hexagonal Nb$_2$GaC (0001)/hexagonal WSe$_2$ (0001)
functional: ML-r2SCAN+rVV10
remark: this method failed a lab check
ideal work of separation: 1.61 J/m²

rock-salt PaN (111)/TaGe$_2$ (0001) (P6$_4$22)
functional: ML-r2SCAN+rVV10
remark: this method failed a lab check
ideal work of separation: 3.87 J/m²

C15 YPt$_2$ (110)/cubic HfO$_2$ (111)
functional: ML-r2SCAN+rVV10
remark: this method failed a lab check
ideal work of separation: 1.61 J/m²

tetragonal PtS (100)/hexagonal MoTe$_2$ (0001), fit 2
functional: ML-r2SCAN+rVV10
remark: this method failed a lab check
ideal work of separation: 0.75 J/m²

P6/mmm ScB2(0001) on F-43m BAs(110)
functional: ML-r2SCAN+rVV10
remark: this method failed a lab check
ideal work of separation: 3.08 J/m²

rhombohedral MoS$_2$ (0001)/cubic GaN (111)A
functional: ML-r2SCAN+rVV10
remark: this method failed a lab check
ideal work of separation: 0.69 J/m²

β-WP$_2$ (021)/cubic Si (111), fit 4
functional: ML-r2SCAN+rVV10
remark: this method failed a lab check
ideal work of separation: 2.25 J/m²

P-3m1 CaCd2Sb2(0001) on R-3 ScCl3(0001)
functional: ML-r2SCAN+rVV10
remark: this method failed a lab check
ideal work of separation: 0.22 J/m²

orthorhombic Pt$_3$Ge$_2$ (001)/hexagonal BaAgSb (10$\bar{1}$0)
functional: ML-r2SCAN+rVV10
remark: this method failed a lab check
ideal work of separation: 1.20 J/m²

rhombohedral KHoS$_2$ (10$\bar{1}$4)/cubic SrO (100)
functional: ML-r2SCAN+rVV10
remark: this method failed a lab check
ideal work of separation: 0.71 J/m²

tetragonal TaP (001)/cubic BaSnO$_3$ (110), fit 4
functional: ML-r2SCAN+rVV10
remark: this method failed a lab check
ideal work of separation: 3.69 J/m²

tetragonal ZrSiS (001)/tetragonal WSi$_2$ (001)
functional: ML-r2SCAN+rVV10
remark: this method failed a lab check
ideal work of separation: 0.85 J/m²

α-Pt$_2$Si (112)/hexagonal MoSe$_2$ (0001)
functional: ML-r2SCAN+rVV10
remark: this method failed a lab check
ideal work of separation: 0.67 J/m²

trigonal TiTe$_2$ (0001)/fcc Au (110)
functional: ML-r2SCAN+rVV10
remark: this method failed a lab check
ideal work of separation: 1.00 J/m²

Pnma LaScO3(100) on F-43m BeS(110)
functional: ML-r2SCAN+rVV10
remark: this method failed a lab check
ideal work of separation: 1.55 J/m²

hexagonal Tm (0001)/rhombohedral MgB$_9$N (0001)
functional: ML-r2SCAN+rVV10
remark: this method failed a lab check
ideal work of separation: 3.75 J/m²

Im-3m Nb(100) on F-43m ZnS(100)
functional: ML-r2SCAN+rVV10
remark: this method failed a lab check
ideal work of separation: 2.92 J/m²

cubic RbCaF$_3$ (100)/orthorhombic AlInN$_2$ (110) [wurtzite (10-10)], fit 2
functional: ML-r2SCAN+rVV10
remark: this method failed a lab check
ideal work of separation: 1.34 J/m²

cubic BaSnO$_3$ (110)/cubic RuSi (100)
functional: ML-r2SCAN+rVV10
remark: this method failed a lab check
ideal work of separation: 2.06 J/m²

triclinic In$_4$Sn$_3$O$_{12}$ (001)/orthorhombic AgCuS (001)
functional: ML-r2SCAN+rVV10
remark: this method failed a lab check
ideal work of separation: 1.11 J/m²

tetragonal SrGa$_4$ (103)/TaN (10$\bar{1}$0) (P$\bar{6}$m2), fit 2
functional: ML-r2SCAN+rVV10
remark: this method failed a lab check
ideal work of separation: 1.43 J/m²

cubic Ca (100)/hexagonal GaS (0001)
functional: ML-r2SCAN+rVV10
remark: this method failed a lab check
ideal work of separation: 1.30 J/m²

Pbcn Mo2C(010) on Cmcm HfSi2(021)
functional: ML-r2SCAN+rVV10
remark: this method failed a lab check
ideal work of separation: 3.84 J/m²

1T-PdTe$_2$ (0001)/orthorhombic InPO$_4$ (010)
functional: ML-r2SCAN+rVV10
remark: this method failed a lab check
ideal work of separation: 0.43 J/m²